Surrogate-model predictions.

When Sr2MnSi2 [Ibam] is calculated with ML-DFT-r2SCAN, the modulus of rigidity is 27.8 GPa. When ordered CaIn0.8Al0.2 [P4/mmm, no. 123] is calculated with ML-DFT-r2SCAN, the modulus of rigidity is 23.3 GPa.